Surrogate-model predictions for real and hypothetical materials (not simulated directly):

Rb2AuBi (Cmcm, orthorhombic) was studied in ML-r2SCAN+rVV10, where its compression modulus equals 17.3 GPa.

Hf4Mo8C3N3 (Cmmm, orthorhombic) was studied in ML-r2SCAN, where its compression modulus equals 280 GPa.

Within ML-r2SCAN, ZnGa5Al2 (I4mm, tetragonal) is found to have a compression modulus of 69 GPa.

Within ML-r2SCAN, Gd6Zn7Os5Pt (P4mm, tetragonal) is found to have a compression modulus of 104 GPa.

HfCoPa2 (Cmcm, orthorhombic) was studied in ML-r2SCAN, where its compression modulus equals 121 GPa.

Within ML-LDA, Ti4WC4N (C2/m) is found to have a compression modulus of 318 GPa.

Fe2Ag (Cmcm, orthorhombic) was studied in ML-r2SCAN, where its compression modulus equals 130 GPa.

Within ML-r2SCAN, La4Zn2SiAl (R-3m) is found to have a compression modulus of 52 GPa.